# ML estimates for known or invented materials

With ML-DFT (r2SCAN), we obtain for TiZn on amorphous SiO2 (remark: a learned potential made the glass) a work of separation with slabs frozen at the interface geometry of 1.09 J/m².
Calculations on FeRu on amorphous Al2O3 with ML-DFT (r2SCAN) (remark: a learned potential made the glass) yield a work of separation with slabs frozen at the interface geometry of 1.60 J/m².
With ML-DFT (r2SCAN), we obtain for amorphous zirconia with a CdTa metal gate (remark: a learned potential made the glass) a work of separation with slabs frozen at the interface geometry of 0.97 J/m².
Calculations on amorphous zirconia with a largely disordered BeIr metal gate with ML-DFT (r2SCAN) (remark: a learned potential made the glass) yield a work of separation with slabs frozen at the interface geometry of 3.24 J/m².
With ML-DFT (r2SCAN), we obtain for amorphous hafnium oxide with a crystalline Ta3HfN4 metal gate, interfacial oxygen 2 nm⁻² (remark: a learned potential made the glass) a work of separation with slabs frozen at the interface geometry of 2.30 J/m².
Calculations on amorphous alumina with a Lu3Sc metal gate with ML-DFT (r2SCAN) (remark: a learned potential made the glass) yield a work of separation with slabs frozen at the interface geometry of 4.50 J/m².
Calculations on amorphous zirconia with a V3Tl metal gate with ML-DFT (r2SCAN) (remark: a learned potential made the glass) yield a work of separation with slabs frozen at the interface geometry of 1.48 J/m².
With ML-DFT (r2SCAN), we obtain for Nb3Si on amorphous SiO2 (remark: a learned potential made the glass) a work of separation with slabs frozen at the interface geometry of 1.43 J/m².
With ML-DFT (r2SCAN), we obtain for amorphous hafnium silicate with a crystalline Y3Ir metal gate, interfacial oxygen 4.5 nm⁻² (remark: a learned potential made the glass) a work of separation with slabs frozen at the interface geometry of 2.78 J/m².
With ML-DFT (r2SCAN), we obtain for amorphous silica with a Zn3Mn metal gate (remark: a learned potential made the glass) a work of separation with slabs frozen at the interface geometry of 0.11 J/m².
Calculations on amorphous zirconia with a Ba3In metal gate, interfacial oxygen 7 nm⁻² with ML-DFT (r2SCAN) (remark: a learned potential made the glass) yield a work of separation with slabs frozen at the interface geometry of 3.12 J/m².
With ML-DFT (r2SCAN), we obtain for crystalline HfWC2 on amorphous ZrO2 (remark: a learned potential made the glass) a work of separation with slabs frozen at the interface geometry of 2.20 J/m².
With ML-DFT (r2SCAN), we obtain for amorphous zirconia with a crystalline BiRu metal gate (remark: a learned potential made the glass) a work of separation with slabs frozen at the interface geometry of 0.39 J/m².
Calculations on amorphous alumina with a cobalt mononitride metal gate with ML-DFT (r2SCAN) (remark: a learned potential made the glass) yield a work of separation with slabs frozen at the interface geometry of 1.30 J/m².
Calculations on amorphous hafnium silicate with a CoZr metal gate with ML-DFT (r2SCAN) (remark: a learned potential made the glass) yield a work of separation with slabs frozen at the interface geometry of 2.26 J/m².
Calculations on amorphous zirconia with a W3Ti metal gate with ML-DFT (r2SCAN) (remark: a learned potential made the glass) yield a work of separation with slabs frozen at the interface geometry of 3.66 J/m².
With ML-DFT (r2SCAN), we obtain for amorphous zirconia with a crystalline Pd3Zr metal gate, interfacial oxygen 7 nm⁻² (remark: a learned potential made the glass) a work of separation with slabs frozen at the interface geometry of 4.16 J/m².
Calculations on amorphous hafnium oxide with a crystalline WYN2 metal gate, interfacial oxygen 7 nm⁻² with ML-DFT (r2SCAN) (remark: a learned potential made the glass) yield a work of separation with slabs frozen at the interface geometry of 3.79 J/m².
Calculations on largely disordered CaW on amorphous Al2O3 with ML-DFT (r2SCAN) (remark: a learned potential made the glass) yield a work of separation with slabs frozen at the interface geometry of 3.51 J/m².
With ML-DFT (r2SCAN), we obtain for amorphous zirconia with a crystalline Rh3Ru metal gate (remark: a learned potential made the glass) a work of separation with slabs frozen at the interface geometry of 1.48 J/m².
With ML-DFT (r2SCAN), we obtain for crystalline Ni3VC4 on amorphous Al2O3 with 2 O/nm² between them (remark: a learned potential made the glass) a work of separation with slabs frozen at the interface geometry of 2.15 J/m².
With ML-DFT (r2SCAN), we obtain for amorphous hafnium oxide with a titanium aluminide metal gate (remark: a learned potential made the glass) a work of separation with slabs frozen at the interface geometry of 2.69 J/m².
Calculations on amorphous alumina with a CrRh metal gate with ML-DFT (r2SCAN) (remark: a learned potential made the glass) yield a work of separation with slabs frozen at the interface geometry of 1.83 J/m².
Calculations on amorphous zirconia with a HfCa metal gate with ML-DFT (r2SCAN) (remark: a learned potential made the glass) yield a work of separation with slabs frozen at the interface geometry of 3.48 J/m².
With ML-DFT (r2SCAN), we obtain for crystalline HfTiC2 on amorphous ZrO2 (remark: a learned potential made the glass) a work of separation with slabs frozen at the interface geometry of 2.05 J/m².
With ML-DFT (r2SCAN), we obtain for amorphous hafnium oxide with a TlV metal gate (remark: a learned potential made the glass) a work of separation with slabs frozen at the interface geometry of 0.58 J/m².
Calculations on amorphous hafnium oxide with a largely disordered CaMg metal gate with ML-DFT (r2SCAN) (remark: a learned potential made the glass) yield a work of separation with slabs frozen at the interface geometry of 2.76 J/m².
Calculations on amorphous hafnium oxide with a Co3Ir metal gate with ML-DFT (r2SCAN) (remark: a learned potential made the glass) yield a work of separation with slabs frozen at the interface geometry of 2.16 J/m².
Calculations on amorphous zirconia with a Tc3Ag metal gate with ML-DFT (r2SCAN) (remark: a learned potential made the glass) yield a work of separation with slabs frozen at the interface geometry of 1.24 J/m².
With ML-DFT (r2SCAN), we obtain for amorphous hafnium oxide with a Zr3Ti metal gate (remark: a learned potential made the glass) a work of separation with slabs frozen at the interface geometry of 3.86 J/m².
Calculations on amorphous hafnium silicate with a crystalline ruthenium metal gate, interfacial oxygen 7 nm⁻² with ML-DFT (r2SCAN) (remark: a learned potential made the glass) yield a work of separation with slabs frozen at the interface geometry of 0.75 J/m².
With ML-DFT (r2SCAN), we obtain for Ir3Ru on amorphous HfO2 (remark: a learned potential made the glass) a work of separation with slabs frozen at the interface geometry of 1.97 J/m².